Properties predicted by machine learning for possibly hypothetical materials:

When triclinic Ni$_9$O$_{10}$ [#2] is calculated with ML-r2SCAN+U (remark: without LO-TO splitting), the highest optical phonon frequency at Γ is 559 cm-1.